# Neural-network predictions for materials that may not exist (not calculations)

| formula | symmetry | theory | remark | result |
|---|---|---|---|---|
| IrZrHf2N(010) slab | Cmcm, #63 | ML-PBEsol | - | vacuum work function 3.75 eV |
| In3Cu9Pd8 | P63/mmc | ML-r2SCAN+rVV10 | - | enthalpy of formation -0.24 eV per atom |
| InCa(111) slab | Cmcm, #63 | ML-r²SCAN | - | vacuum work function 3.45 eV |
| β-Al0.5In0.25Ga1.25O3/β-AlxIn1−xGaO3 (x = 0.75) heterojunction, (001) orientation, at the in-plane lattice constant of β-Al1.5Ga0.5O3 | - | an ML model of a dielectric-dependent hybrid with spin–orbit coupling | this method failed a lab check | valence band offset (β-Al0.5In0.25Ga1.25O3 relative to β-Al0.75In0.25GaO3) 0.10 eV |
| Ga4Ca4Se5S5 | C2/c, #15 | ML-r2SCAN+rVV10 | - | compression modulus 43.0 GPa |
| La2PdPt3Sn2 | P3m1 | ML-r²SCAN | - | Drude plasma energy ħΩ_p 4.79 eV |
| Ti3HfC2Sb2(11-20) slab | P3m1, #156 | ML-r²SCAN | - | hydrogen adsorption energy calculated with the r²SCAN functional -0.79 eV |
| Co8Ge9Te7 | P1, #1 | ML-r²SCAN | - | m_e* 2.19 m_e |
| Ir3RuCd2Ba6O18 | Cm, #8 | ML-HSE06 | - | estimated band gap 1.15 eV |
| Au8Mn(110) slab | I4/mmm, #139 | ML-r²SCAN | - | oxygen adsorption energy calculated with the r²SCAN functional 1.95 eV |
| Ta3MnO8 | P6/mmm, #191 | ML-r2SCAN, quasi-harmonic to first order | - | average linear CTE at 300 K (r2SCAN) 5.8 ×10⁻⁶ K⁻¹ |
| Ag2GeTe3 | Cc, #9 | ML-r2SCAN+rVV10 | - | hole effective mass m_p* 0.48 m_e |